Calculated results with some random noise added

Within approximate HSE06, the 1NN complex of Sr at a site normally held by Hf with substitutional Sr on the Hf site in HfO2 (space group Pca21) is found to have a ε(0/-1) − E_V of 1.35 eV.

Ge on Al's site next to Zr on Al's site in alpha-Al2O3 (space group R-3c) was studied in approximate HSE06 (remark: some electrons of Ge_Al–Zr_Al(-4) may be the host's own; Ge_Al–Zr_Al(-4) may not be converged; the host may rearrange around Ge_Al–Zr_Al(-4); some electrons of Ge_Al(-3) may be the host's own), where its charge-conserving binding energy for Ge_Al(-3) + Zr_Al(-1) → Ge_Al–Zr_Al(-4) equals 0.74 eV.